Predictions of a model fitted to DFT for known or invented materials (not simulated directly):

BaTi0.25Hf0.75O3/SrZrO3 heterostructure, pseudomorphic on Ba0.5Pb0.5SnO3(001) by an ML model of a dielectric-dependent hybrid + SOC (remark: this method failed a lab check) => hole barrier from the first layer into the second 0.31 eV
β-Al1.5Ga0.5O3/β-In0.5Ga1.5O3 on β-Ga2O3(−201) by an ML model of a dielectric-dependent hybrid + SOC (remark: this method failed a lab check) => hole barrier from the first layer into the second -0.66 eV
Ba0.5Pb0.5Hf0.5Ti0.5O3/BiLuO3 heterostructure, pseudomorphic on Ba0.5Pb0.5Hf0.5Ti0.5O3(001) by an ML model of a dielectric-dependent hybrid + SOC (remark: this method failed a lab check) => hole barrier from the first layer into the second -0.60 eV
PbSnO3/Sr0.5Pb0.5ZrO3 on BiLuO3(001) by an ML model of a dielectric-dependent hybrid + SOC (remark: this method failed a lab check) => hole barrier from the first layer into the second -0.29 eV
Bi0.5La0.5ScO3/NaTaO3 heterostructure, pseudomorphic on KTaO3(001) by an ML model of a dielectric-dependent hybrid + SOC (remark: this method failed a lab check) => hole barrier from the first layer into the second 0.89 eV
SrTi0.75Zr0.25O3/NaNbO3 heterostructure, pseudomorphic on NdGaO3(001) by an ML model of a dielectric-dependent hybrid + SOC (remark: this method failed a lab check) => hole barrier from the first layer into the second 0.13 eV
LaY0.75Al0.25O3/BaSnO3 heterostructure, pseudomorphic on BaTiO3(001) by an ML model of a dielectric-dependent hybrid + SOC (remark: this method failed a lab check) => hole barrier from the first layer into the second 0.67 eV
LaScO3/BaSnO3 heterostructure, pseudomorphic on PrScO3(001) by an ML model of a dielectric-dependent hybrid + SOC (remark: this method failed a lab check) => hole barrier from the first layer into the second 0.60 eV
CaTiO3/PbSnO3 heterostructure, pseudomorphic on YAlO3(001) by an ML model of a dielectric-dependent hybrid + SOC (remark: this method failed a lab check) => hole barrier from the first layer into the second -0.61 eV
β-Ga2O3/β-AlGa0.75In0.25O3 heterostructure, pseudomorphic on β-Al0.25Ga1.75O3(010) by an ML model of a dielectric-dependent hybrid + SOC (remark: this method failed a lab check) => hole barrier from the first layer into the second 0.07 eV
β-In0.5Al1.5O3/β-AlGa0.75In0.25O3 heterostructure, pseudomorphic on β-Al0.5In0.25Ga1.25O3(010) by an ML model of a dielectric-dependent hybrid + SOC (remark: this method failed a lab check) => hole barrier from the first layer into the second -0.17 eV
La0.5Y0.5Al0.5Sc0.5O3/Sr0.5Ba0.5TiO3 heterostructure, pseudomorphic on LaGaO3(001) by an ML model of a dielectric-dependent hybrid + SOC (remark: this method failed a lab check) => hole barrier from the first layer into the second -0.37 eV
β-AlGaO3/β-In0.25Al0.75GaO3 heterostructure, pseudomorphic on β-Al0.25Ga1.75O3(001) by an ML model of a dielectric-dependent hybrid + SOC (remark: this method failed a lab check) => hole barrier from the first layer into the second -0.09 eV
SrTi0.25Hf0.75O3/Sr0.5Ba0.5HfO3 heterostructure, pseudomorphic on La0.5Bi0.5In0.5Y0.5O3(001) by an ML model of a dielectric-dependent hybrid + SOC (remark: this method failed a lab check) => hole barrier from the first layer into the second 0.22 eV
La0.5Y0.5Al0.75In0.25O3/PbGe0.5Ti0.5O3 heterostructure, pseudomorphic on K0.5Ag0.5TaO3(001) by an ML model of a dielectric-dependent hybrid + SOC (remark: this method failed a lab check) => hole barrier from the first layer into the second -1.23 eV
β-Al1.25In0.5Ga0.25O3/β-AlGa0.5In0.5O3 heterostructure, pseudomorphic on β-Al1.25In0.5Ga0.25O3(−201) by an ML model of a dielectric-dependent hybrid + SOC (remark: this method failed a lab check) => hole barrier from the first layer into the second -0.13 eV